RhSbO3 (R-3, #148) by ML-r2SCAN and r2SCAN+rVV10 -> reflectance below the gap 0.177
K(110)/Y2SiO5(001) (X2 oxyorthosilicate type) interface by ML-r2SCAN+rVV10 -> spacing 2.11 Å
Y2Ca2O5 (P-42_1m, #113), calculated at 300 K by ML-DFT-r2SCAN -> lattice thermal diffusivity 1.39 mm²/s
IrCu5Hf (Cm) by ML-DFT-r2SCAN -> rms Fermi velocity 4.20 ×10⁵ m/s
Y4Cu3Si8IrRh4 (I-4m2) by ML-DFT-r2SCAN -> interband ε2 (1 eV) 33.0
sodium orthotellurate (R-3, #148) by ML-DFT-r2SCAN -> elastic constant (C11) 120 GPa
PbMg2O4 (I4/mmm, #139) by ML-r2SCAN+U -> transverse sound speed 2.96 km/s
a-Ni0.77Ta0.16B0.07 by ML-DFT-r2SCAN (remark: a learned potential made the glass) -> mean bond length 2.511 Å